Estimated by a model fitted to DFT

V3Ge(110)/SiO2(100) [P4_12_12] | surrogate r2SCAN+rVV10 (remark: this method failed a lab check: work of separation) | work of separation W_sep 3.3 J/m2
Pb(111)/Ta-terminated TaB2(0001) (aluminium diboride structure) interface | surrogate r2SCAN+rVV10 (remark: this method has passed no lab check, and failed one on pairs that react) | work of separation W_sep 2.6 J/m2
P4132 Ta3Al2C(100) on Fm-3m SnTe(100) | surrogate r2SCAN+rVV10 (remark: this method failed a lab check: work of separation) | work of separation W_sep 1.9 J/m2
Sc3InN(110)/Nb5Te4(110) | surrogate r2SCAN+rVV10 | work of separation W_sep 1.4 J/m2